Neural-network predictions for real and hypothetical materials (not simulated directly):

Calculations on Ca$_2$Ag$_5$Zn$_2$Al (P4/mbm) with ML-DFT (r2SCAN) yield an avg. Im ε$_{inter}$ for λ from 800 to 2500 nm of 43.7.
With ML-DFT (r2SCAN), we obtain for Na$_3$InSn$_3$Pd$_{12}$ (Cm) a cohesive energy including spin-orbit coupling of 3.79 eV/atom.